Machine-learning estimates, not calculations

orthorhombic BaZnF₄ (010) covered by cubic Ag₃PO₄ (110)
functional: estimated r2SCAN+rVV10
work per unit area to separate the interface into two free surfaces: 0.63 J/m²

Im-3m Na(110) on Pnma BaCu2S2(001)
functional: estimated r2SCAN+rVV10
remark: this method failed a lab check: work of separation
work per unit area to separate the interface into two free surfaces: 1.16 J/m²

monoclinic As₂Te₃ (001) covered by orthorhombic Sb₂S₃ (100)
functional: estimated r2SCAN+rVV10
work per unit area to separate the interface into two free surfaces: 0.26 J/m²

Fdd2 PdF4(100) on P63/m LaBr3(10-10)
functional: estimated r2SCAN+rVV10
work per unit area to separate the interface into two free surfaces: 1 J/m²

cubic BaZrO₃ (110) covered by Chevrel-phase Mo₃Te₄ (01-12)
functional: estimated r2SCAN+rVV10
remark: this method failed a lab check: work of separation
work per unit area to separate the interface into two free surfaces: 0.63 J/m²

tetragonal GeO₂ (100) covered by hexagonal ScB₂ (10-11)
functional: estimated r2SCAN+rVV10
remark: this method failed a lab check: work of separation
work per unit area to separate the interface into two free surfaces: 2.19 J/m²

cubic TiIr₃ (100) covered by CaCu5-type YCo₅ (10-10)
functional: estimated r2SCAN+rVV10
work per unit area to separate the interface into two free surfaces: 5.07 J/m²

Fm-3m BaSe(100) on R-3m NaScO2(10-14)
functional: estimated r2SCAN+rVV10
work per unit area to separate the interface into two free surfaces: 0.43 J/m²

Im-3m Cr(111) on Im-3m Ra(100)
functional: estimated r2SCAN+rVV10
work per unit area to separate the interface into two free surfaces: 1.41 J/m²

spinel Mg₂GeO₄ (111) covered by α-Mg₃Sb₂ (0001)
functional: estimated r2SCAN+rVV10
work per unit area to separate the interface into two free surfaces: 1.87 J/m²

cubic LaMg (110) covered by tetragonal TiGa₃ (112)
functional: estimated r2SCAN+rVV10
work per unit area to separate the interface into two free surfaces: 2.24 J/m²

orthorhombic Zn₂SnO₄ (100) [spinel (110)] covered by hexagonal CrSi₂ (10-10)
functional: estimated r2SCAN+rVV10
work per unit area to separate the interface into two free surfaces: 2.59 J/m²

cubic ThN (100) covered by antiperovskite Ti₃InN (100)
functional: estimated r2SCAN+rVV10
work per unit area to separate the interface into two free surfaces: 2.3 J/m²

I4/mmm Hf3Te2(001) on P63/mmc Lu(0001)
functional: estimated r2SCAN+rVV10
work per unit area to separate the interface into two free surfaces: 1.63 J/m²

Au (111)/Al-terminated 211 MAX-type V₂AlC (0001) interface
functional: estimated r2SCAN+rVV10
remark: this method has passed no lab check, and failed one on pairs that react
reversible work per unit area to separate the interface into two free surfaces: 3.01 J/m²

Pbca HfO2(010) on Pcca BiGaO3(100)
functional: estimated r2SCAN+rVV10
work per unit area to separate the interface into two free surfaces: 2.24 J/m²